The numbers that follow are not calculations or measurements: all are machine-learned estimates of what the specified method would give. Some random noise has been added.

For Te on O's site next to interstitial Zr in rutile GeO2 (P42/mnm), the pair binding energy (neutral defects, > 0 is attractive) at the ML-predicted hybrid DFT (HSE06) level of theory is about -0.63 eV.
Here the minimum segregation energy (interface minus semiconductor interior, at the most favourable site) for a single cobalt interstitial at the interface of Ge (001) with an overlayer of HfSi2 (remark: an idealized interface) is given by ML-predicted DFT (r2SCAN) as -3.1 eV.
In the case of Si(O)–Mo(i) in hexagonal lanthanum(III) oxide (No. 164), the binding energy Eb (energy cost of separating the pair) for neutral pair from neutral constituents from ML-predicted hybrid DFT (HSE06) is about 2.69 eV.
Question: For the boron interstitial sitting between the Ca5Si3 film and the Ge (111) surface (remark: an idealized interface), what is the segregation energy (final minus initial energy as the dopant leaves the semiconductor interior for the best interface site) in ML-predicted DFT (r2SCAN)? Answer: -3.31 eV.
Going by ML-predicted r²SCAN+rVV10, the interfacial work of separation for Rh (001) on SiO2 (0001) (quartz structure) with fluorine at 0.60 monolayer coverage between them (remark: this method failed a lab check: a work of adhesion's change between two substrates) should be 0.3 J/m².
In the ML-predicted DFT (r2SCAN) description of the W (110)/TiN (110) (rock salt structure) stack with an amount of oxygen equivalent to 3/4 ML between the layers (remark: not checked against measurements), the interfacial work of separation (both surfaces relaxed, impurity retained by the one that binds it more strongly) is 2.2 J/m².
Within ML-predicted hybrid DFT (HSE06), the total association energy (energy released when the vacancy and all dopants come together, all species neutral) for a dopant-vacancy complex of composition N2Se2V in elemental silicon comes to about 10.27 eV.
For a vacant site bordered by three Be and one Te in substitutional positions in diamond cubic Si (Fd-3m), ML-predicted hybrid DFT (HSE06) gives the full dissociation energy (cost of separating the cluster into a vacancy and individual dopants, all neutral) as about 8.09 eV.
The ML-predicted DFT (r2SCAN) functional places the separation energy per unit area (after relaxation, impurity kept on the side that minimizes the energy) for CuAu (101)/LiF (001) (rock salt structure) with 2.5 oxygen atoms per square nanometre between film and substrate (remark: not checked against measurements) at about 0.2 J/m².
ML-predicted DFT (r2SCAN) puts the segregation energy (minimum dopant energy over interface sites minus its energy within the semiconductor) for an interface between Y and Ge (111) containing boron at an interstitial site (remark: an idealized interface) at about -2.89 eV.
For the association energy for neutral pair from neutral constituents (energy released on pairing) for the Taᵢ-Znᵢ complex in Si, the ML-predicted hybrid DFT (HSE06) value is about 1.2 eV.
Applied to manganese in an interstitial position complexed with tantalum incorporated on the germanium sublattice in α-quartz GeO2 (P3121), ML-predicted hybrid DFT (HSE06) gives the Eb (energy cost of separating the pair) for neutral defects as 0.36 eV.
ML-predicted DFT (r2SCAN) puts the interfacial segregation energy for a single fluorine interstitial in the interfacial region of YGe (CrB type)/Si (111) (remark: an idealized interface) at -1.80 eV.
The entry for the Be_Si-Na_Ge associate in zinc-blende SiGe (#216, an ordered alloy) records the ML-predicted hybrid DFT (HSE06) E_bind for neutral pair from neutral constituents (energy released on pairing) as about 2.0 eV.
With ML-predicted hybrid DFT (HSE06), the binding energy of the added interstitial for the complex formed when an interstitial zinc atom joins a complex of one vacancy and four S on adjoining lattice sites in Ge (remark: all defects neutral) is 2.1 eV.
We report the ML-predicted DFT (r2SCAN) interfacial dopant segregation energy for selenium substituting for Si at the plane of contact between Sr and SiGe (001) (remark: an idealized interface) as -3.4 eV.
With ML-predicted hybrid DFT (HSE06), the pairing energy for neutral pair from neutral constituents (isolated defects minus complex) for the P–H complex (P_N–H_i) in gallium mononitride is about 1.1 eV.
